Estimated by a model fitted to DFT

When I4/mmm WSi2(101) on P63/mmc Be(0001) is calculated with ML-r2SCAN+rVV10, the work of separation is 2.7 J/m².
When MgAu(100) covered by YNi2(110) is calculated with ML-r2SCAN+rVV10, the work of separation is 2.87 J/m².
We ran ML-r2SCAN+rVV10 on BaAgSb(10-10) covered by RbBr(110) and found that its work of separation is 0.41 J/m².
We ran ML-r2SCAN+rVV10 on F-43m ZnTe(111)A on R-3m Bi2Se3(0001) and found that its work of separation is 0.34 J/m².
We ran ML-r2SCAN+rVV10 on BaAl2O4(0001) covered by TiTe2(0001) (remark: this method failed a lab check: work of separation) and found that its work of separation is 0.36 J/m².
When CaO(100) covered by HgF2(100) is calculated with ML-r2SCAN+rVV10, the work of separation is 1.39 J/m².
We ran ML-r2SCAN+rVV10 on BaO2H2(001) covered by trigonal La2O3(0001) and found that its work of separation is 0.93 J/m².
When hexagonal CdS(10-10) covered by ZrTe(10-11) is calculated with ML-r2SCAN+rVV10 (remark: this method failed a lab check: work of separation), the work of separation is 1.51 J/m².